Formula & Symmetry & System & Functional & Remark & (-/0) level relative to the valence band maximum [eV] \\
\hline
cubic sodium thioantimonate(III) (Na3SbS3) & I-43m & N atom occupying a S lattice site (N_S) & ML-HSE06 hybrid DFT & further charges may be stable & 1.4 \\
monoclinic ordered Cd0.5Zn0.5Se & Cm & Li atom occupying a Zn lattice site (Li_Zn) & ML-r2SCAN+rVV10 with HSE06 band edges & further charges may be stable & 0.1 \\
cubic In4SnSe4 & Pa-3 & Sn self-interstitial (Sn_i) & ML-r2SCAN+rVV10 with HSE06 band edges & further charges may be stable & 1.6 \\
tetragonal Li8N2S & I4_1md & missing S atom (v_S) & ML-r2SCAN with HSE06 band edges & further charges may be stable & 2.8 \\
In2AsP & R3m & interstitial P & ML-r2SCAN with HSE06 band edges & further charges may be stable & 0.8 \\
cubic gallium(III) phosphide (GaP) & F-43m & Fe atom occupying a Ga lattice site (Fe_Ga) & ML-HSE06 hybrid DFT & further charges may be stable & 0.7 \\
tetragonal BeCdSn2As4 & I-4 & Li atom occupying a Cd lattice site (Li_Cd) & ML-DD-RSH-CAM & further charges may be stable & 0.0 \\
orthorhombic strontium trisulfide (SrS3) & Aea2 & interstitial H (H_i) & ML-r2SCAN+rVV10 with HSE06 band edges & further charges may be stable & 0.4 \\
monoclinic titanium pyroarsenate (TiAs2O7) & C2/c & Al atom occupying a Ti lattice site (Al_Ti) & ML-r2SCAN with HSE06 band edges & further charges may be stable & 1.2 \\
Cu2CdGeTe2S2 & C2 & Sb on Ge's site & ML-HSE06 hybrid DFT & further charges may be stable & 0.9 \\
BaF2 & Fm-3m & S on F's site & ML-HSE06 hybrid DFT & further charges may be stable & 4.8 \\
tetragonal ordered AgIn0.5Al0.5Se2 & I-4 & As atom occupying a Se lattice site (As_Se) & ML-DD-RSH-CAM & further charges may be stable & 1.2 \\
tetragonal AgCd2AlSe4 & I-42m & N atom occupying a Se lattice site (N_Se) & ML-HSE06 hybrid DFT & further charges may be stable & 0.3 \\
tetragonal ordered GaSb0.75As0.25 & I-42m & Pd atom occupying a Ga lattice site (Pd_Ga) & ML-r2SCAN+rVV10 with HSE06 band edges & further charges may be stable & 0.2 \\
SrZn2Si2O7 & Cmcm & Si vacancy & ML-r2SCAN with HSE06 band edges & further charges may be stable & 2.6 \\
rhombohedral ordered ZnTe0.5Se0.5 & R3m & antisite Te on the Zn sublattice (Te_Zn) & ML-HSE06 hybrid DFT & further charges may be stable & 1.1 \\